Learned estimates of DFT results for possibly hypothetical materials:

Formula	Symmetry	System	Method	Remark	Result
NdY7Bi2O15	Iba2	Nd–Y exchange defect, charge: 0	ML-r2SCAN meta-GGA	-	energy to exchange two nearby atoms -0.3 eV
RaSr3Pa8N16	P4_332	-	ML-r2SCAN meta-GGA	-	hole mass 2.0 m_e
BiIrPd2S5	I4/mmm	-	ML-r²SCAN+rVV10	-	estimated band gap 0.0 eV
LaHf2Co2	I4/mmm	(001) surface	ML-r2SCAN meta-GGA	-	surface energy 1.3 J/m2
InAlAs (In content 18.75%)/InAlP (In content 18.75%) heterojunction on a (001) AlAs0.5P0.5 substrate	-	-	ML-HSE06 + SOC	this method failed a lab check	hole barrier from the first layer into the second 0.7 eV
Y2O2(O2)	P-3m1	-	ML-HSE06 hybrid DFT	-	electronic permittivity 3.4
Pu3Ti2As6O23	P2_1	-	ML-r2SCAN meta-GGA	-	estimated band gap 0.2 eV
IrAu6Zn2	P6_3/m	(10-11) surface	ML-RPBE	-	adsorption energy of H by RPBE -0.2 eV
wolframite-structured ZnWO4(010) with a Cu(111) overlayer	-	-	ML-r²SCAN+rVV10 with HSE06 band edges	-	electron barrier 0.7 eV
CdGa4As4S	R3m	neutral Ga monovacancy, Ga-rich	ML-r2SCAN meta-GGA	-	formation energy 3.6 eV
S76Ga13Ge11 glass	-	-	ML-HSE06 hybrid DFT	a learned potential made the glass	estimated gap without tail states 2.6 eV
Na64Sb29Se7 glass	-	-	ML-r²SCAN with HSE06's shift	a learned potential made the glass; this method failed a lab check	estimated Tauc gap 1.5 eV
amorphous Si0.9Al0.1O1.95 on monolayer MoS2	-	-	ML-r²SCAN with hybrid band edges	a learned potential made the glass; this method failed a lab check	electron barrier 3.1 eV
cubic ZrIr3(110)/cubic Tm2O3(110) interface	-	-	ML-r²SCAN+rVV10 with HSE06 band edges	this method failed a lab check; 4f levels left out	electron barrier 1.9 eV
YGa2Ge2	P-3m1	(0001) surface	ML-r2SCAN meta-GGA	-	work function 4.6 eV
Al0.375Ga0.625As0.6875P0.3125/GaAs heterojunction on a (001) In0.125Ga0.875P substrate	-	-	ML-HSE06 + SOC	this method failed a lab check	hole barrier from the first layer into the second -0.4 eV
Hg24Zn7CoSe32	Cm	-	ML-r²SCAN+rVV10	-	shear modulus 15 GPa
SiO2-doped La2O3 glass (14.8 mol% SiO2)	-	-	ML-r²SCAN+rVV10	a learned potential made the glass	formation energy -3.6 eV/atom
Sr2MgP2	Cmc2_1	-	ML-HSE06 hybrid DFT	-	electronic permittivity 6.7
Ta2AsO6F	Imma	-	ML-DD-r²SCANH with spin-orbit coupling	-	estimated band gap 3.8 eV
Ba3SiO5	I4/mcm	(100) surface, from the bulk band edges	ML-HSE06 hybrid DFT	-	ionization potential 3.1 eV
CuCoPtS4	Imma	-	ML-r2SCAN meta-GGA	-	formation energy -0.5 eV/atom
Tl2Ca4Te5	P-3m1	(0001) surface	ML-r²SCAN+rVV10	-	ionization potential 4.1 eV
crystalline Nb3TiN4 on amorphous Al2O3 with 2 O/nm² between them	-	-	ML-r2SCAN meta-GGA	a learned potential made the glass; this method failed a lab check	effective work function 4.6 eV
amorphous Sb41S11Se48	-	-	ML-HSE06 hybrid DFT	a learned potential made the glass	estimated gap without tail states 1.9 eV
GaSb(100)–VNi2 interface	-	-	ML-r2SCAN meta-GGA	-	interface energy 0.8 J/m²
ZnGa4AgPd4Au	P-1	-	ML-r2SCAN meta-GGA	-	plasma frequency 5.7 eV
NaInBr4	Pnma	-	ML-HSE06 hybrid DFT	-	electronic permittivity 3.0
BaSrSn4	F-43m	(110) surface	ML-r2SCAN meta-GGA	-	work function 3.5 eV
In2Ti3Cl8	I4_1/amd	-	ML-HSE06 hybrid DFT	-	electronic permittivity 3.9
BiB2Se6	P-1	-	ML-r2SCAN meta-GGA	-	electronic permittivity by r2SCAN 8
Ag(111) contact to single-layer MoSe2	-	-	ML-r²SCAN+rVV10	-	unrelaxed work of separation 0.7 J/m²